ML-r2SCAN+rVV10 predicts that cubic TaN(100)/NbO2(100) (remark: this method failed a lab check) has a work of separation of 1.65 J/m2.